Estimated by a model fitted to DFT

We ran ML-predicted r2SCAN+rVV10 on Pm-3n V3Sn(110) on F-43m NiMnSb(110) and found that its work of separation is 3.7 J/m². We ran ML-predicted r2SCAN+rVV10 on Ta<sub>2</sub>Ni(110) [I4/mcm] covered by Sb<sub>2</sub>Te(0001) [P-3m1] and found that its work of separation is 2.9 J/m². When Pm-3m MgPd(100) on Fm-3m Ag(111) is calculated with ML-predicted r2SCAN+rVV10, the work of separation is 2.5 J/m². When NiSi<sub>2</sub>(110) [Fm-3m] covered by Ta<sub>3</sub>B<sub>2</sub>(100) [P4/mbm] is calculated with ML-predicted r2SCAN+rVV10, the work of separation is 3.5 J/m². We ran ML-predicted r2SCAN+rVV10 on La<sub>4</sub>Ti<sub>3</sub>O<sub>12</sub>(0001) [R-3] covered by FePd(101) [P4/mmm] (remark: this method failed a lab check: work of separation) and found that its work of separation is 1 J/m². When MgF<sub>2</sub>(110) [P4<sub>2</sub>/mnm] covered by ScGe(010) [Cmcm] is calculated with ML-predicted r2SCAN+rVV10 (remark: this method failed a lab check: work of separation), the work of separation is 0.6 J/m². We ran ML-predicted r2SCAN+rVV10 on Pa-3 PdSb2(100) on Pbam Ca2SnO4(101) (remark: this method failed a lab check: work of separation) and found that its work of separation is 0.8 J/m². When a film of Zr(0001) on MoN(0001) is calculated with ML-predicted r2SCAN+rVV10 (remark: this method has passed no lab check, and failed one on pairs that react), the work of separation is 5.2 J/m². We ran ML-predicted r2SCAN+rVV10 on P41212 SiO2(001) on Fm-3m RbI(110) and found that its work of separation is 1 J/m². When I41/amd Sn(110) on P-3m1 SrZn2P2(0001) is calculated with ML-predicted r2SCAN+rVV10 (remark: this method failed a lab check: work of separation), the work of separation is 0.7 J/m². We ran ML-predicted r2SCAN+rVV10 on a film of CuZn(110) on SrO(001) (remark: this method failed a lab check: a work of adhesion's change between two substrates) and found that its work of separation is 0.9 J/m². When R-3m RbLuSe2(0001) on Pnma Sr3SiO(100) is calculated with ML-predicted r2SCAN+rVV10, the work of separation is 0.7 J/m². When I-42d AgGaTe2(101) on Fm-3m KBr(110) is calculated with ML-predicted r2SCAN+rVV10, the work of separation is 0.2 J/m². We ran ML-predicted r2SCAN+rVV10 on Bi<sub>2</sub>Te<sub>3</sub>(0001) [R-3m] covered by NdGa<sub>2</sub>(0001) [P6/mmm] (remark: this method failed a lab check: work of separation) and found that its work of separation is 1.8 J/m². When Ca<sub>3</sub>SiO(100) [Pnma] covered by AlP(110) [F-43m] is calculated with ML-predicted r2SCAN+rVV10, the work of separation is 1.2 J/m². We ran ML-predicted r2SCAN+rVV10 on Al(001) on Zr-ended ZrB2(0001) (aluminium diboride structure) (remark: this method has passed no lab check, and failed one on pairs that react) and found that its work of separation is 3.9 J/m². When Na(110) on BaO(110) (rock salt structure) is calculated with ML-predicted r2SCAN+rVV10 (remark: this method failed a lab check: a work of adhesion's change between two substrates), the work of separation is 0.6 J/m². We ran ML-predicted r2SCAN+rVV10 on Sr<sub>2</sub>SnS<sub>4</sub>(100) [Ama2] covered by MgI<sub>2</sub>(0001) [P-3m1] and found that its work of separation is 0.2 J/m². When MoO<sub>2</sub>(100) [P4<sub>2</sub>/mnm] covered by LaCu<sub>2</sub>(0001) [P6/mmm] is calculated with ML-predicted r2SCAN+rVV10, the work of separation is 2.6 J/m². When Au(111) [Fm-3m] covered by Ga(001) [Cmce] is calculated with ML-predicted r2SCAN+rVV10, the work of separation is 1.8 J/m². We ran ML-predicted r2SCAN+rVV10 on Au(111) [Fm-3m] covered by LiTl(110) [Pm-3m] and found that its work of separation is 1.9 J/m². We ran ML-predicted r2SCAN+rVV10 on SnSe(100) [Pnma] covered by TiSi(001) [Pnma] (remark: this method failed a lab check: work of separation) and found that its work of separation is 1.1 J/m². When Pt<sub>3</sub>Te<sub>4</sub>(0001) [R-3m] covered by Ti<sub>2</sub>N(110) [P4<sub>2</sub>/mnm] is calculated with ML-predicted r2SCAN+rVV10, the work of separation is 2.6 J/m². When BaTiF<sub>6</sub>(01-12) [R-3m] covered by Bi<sub>2</sub>Ir<sub>2</sub>O<sub>7</sub>(100) [Fd-3m] is calculated with ML-predicted r2SCAN+rVV10 (remark: this method failed a lab check: work of separation), the work of separation is 0.5 J/m².